Neural-network predictions for materials that may not exist (not simulated directly):

ML-r²SCAN gives Li3OsO5 (Pccm) an electron effective mass mn* (density of states) of 6.7 mₑ.

ML-r²SCAN predicts that Zn3Li4F10 (I4/mmm) has an electron effective mass mn* (density of states) of 0.62 mₑ.

ML-r2SCAN+rVV10 gives SrRb2FrCl5 (Immm) an electron effective mass mn* (density of states) of 0.44 mₑ.

ML-r²SCAN predicts that hexagonal gadolinium trihydroxide has an electron effective mass mn* (density of states) of 0.64 mₑ.